ML-r2SCAN gives Cu$_5$PtSi$_4$ (space group P4/mmm) a volume-specific absorption cross-section σ$_{abs}$/V of a small sphere in H₂O (700–1350 nm) of 3.22 μm²/μm³.

ML-r2SCAN gives Al$_2$AuNi (space group P2$_1$/m) a volume-specific absorption cross-section σ$_{abs}$/V of a small sphere in H₂O (700–1350 nm) of 6.08 μm²/μm³.

ML-r2SCAN predicts that ZnInGaFe3C2 (space group P-6m2) has a volume-specific absorption cross-section σ$_{abs}$/V of a small sphere in H₂O (700–1350 nm) of 4.33 μm²/μm³.

ML-r2SCAN gives ZrRh2GeSi (space group I4mm) a volume-specific absorption cross-section σ$_{abs}$/V of a small sphere in H₂O (700–1350 nm) of 5.19 μm²/μm³.

ML-r2SCAN+rVV10 predicts that AgCaSr (space group P2$_1$/m) has a volume-specific absorption cross-section σ$_{abs}$/V of a small sphere in H₂O (700–1350 nm) of 5.76 μm²/μm³.

ML-r2SCAN gives Fe$_4$Ga$_3$Ir$_2$Mg$_6$Ti$_3$ (space group F$\bar{4}$3m) a volume-specific absorption cross-section σ$_{abs}$/V of a small sphere in H₂O (700–1350 nm) of 4.34 μm²/μm³.

ML-r2SCAN predicts that Cu$_2$Lu$_2$Sn (space group P4/mbm) has a volume-specific absorption cross-section σ$_{abs}$/V of a small sphere in H₂O (700–1350 nm) of 4.83 μm²/μm³.

ML-r2SCAN gives CaIn$_{16}$Sc$_7$ (space group P2/m) a volume-specific absorption cross-section σ$_{abs}$/V of a small sphere in H₂O (700–1350 nm) of 4.27 μm²/μm³.

ML-r2SCAN predicts that As$_2$Si$_2$Th (space group P4/nmm) has a volume-specific absorption cross-section σ$_{abs}$/V of a small sphere in H₂O (700–1350 nm) of 4.90 μm²/μm³.

ML-r2SCAN gives CaIrZr$_4$ (space group Pmma) a volume-specific absorption cross-section σ$_{abs}$/V of a small sphere in H₂O (700–1350 nm) of 4.85 μm²/μm³.

ML-r2SCAN predicts that BRuV (space group P$\bar{3}$1m) has a volume-specific absorption cross-section σ$_{abs}$/V of a small sphere in H₂O (700–1350 nm) of 3.11 μm²/μm³.

ML-r2SCAN predicts that AuLa$_2$Mg$_3$Pt$_4$ (space group P$\bar{4}$m2) has a volume-specific absorption cross-section σ$_{abs}$/V of a small sphere in H₂O (700–1350 nm) of 5.35 μm²/μm³.